{"formula": "Mn2Be", "sg": "I4/mcm, #140", "case": "paired Be-on-Mn and Mn-on-Be antisites, charge: 0", "xc": "ML-r2SCAN meta-GGA", "energy cost of swapping two nearby atoms [eV]": 0.94}
{"formula": "Cs3TmS3", "sg": "C2/m, #12", "case": "for T = 300 K", "xc": "ML-r2SCAN+rVV10", "lattice thermal conductivity κ_pure of isotopically pure material [W/m·K]": 0.55}